# Estimates from a network trained on simulations for possibly hypothetical materials (not calculations)

Within ML-r2SCAN+rVV10, a-Al0.52Si0.48OxNy (N/(N+O) = 0.45) (remark: a learned potential made the glass) is found to have a Young's modulus of 178 GPa.

Within ML-r2SCAN+U+rVV10, Rb2TlRuBr6 (P21/c) is found to have a formation energy of -1.1 eV/atom.

Ra3Mn2O8 (R-3m) was studied in ML-r2SCAN+U, where its hole mass equals 6 m_e.

Within ML-r²SCAN, Cs3Li2ScI8 (P-3m1) (remark: without LO-TO splitting) is found to have a highest zone-center phonon frequency of 336 cm-1.

A (1 1 1)-oriented surface of Ca4MgNi3Si8O24 (C2) (from the bulk band edges) was studied in ML-r2SCAN+U, where its ionization energy equals 6.7 eV.

Pnma Co2Si(001) on P21/c La2SiO5(10-1) was studied in ML-r2SCAN+rVV10 (remark: this method failed a lab check), where its work of separation equals 1.2 J/m².

Within ML-r2SCAN with HSE06's shift, a-Si0.82P0.12Ge0.06O2.06 (remark: a learned potential made the glass; this method failed a lab check) is found to have an estimated Tauc gap of 6.7 eV.

SrPtAuSb2 (P21/m) was studied in ML-r²SCAN, where its bulk modulus equals 83 GPa.

A (1 1 1)-oriented surface of Zn2ZrIn (Fm-3m) was studied in ML-r²SCAN, where its work function equals 4.3 eV.

A (10-10)-oriented surface of Rb2Ba4O5 (P-3m1) was studied in ML-r²SCAN, where its surface energy equals 0.4 J/m2.

Within ML-r2SCAN+rVV10, a (10-11)-oriented surface of Bi2Ag2Te5 (P-3m1) is found to have a work function of 4.9 eV.

Within ML-r2SCAN+rVV10, amorphous Al49Zn26Si25 oxide (remark: a learned potential made the glass) is found to have a Young's modulus of 107 GPa.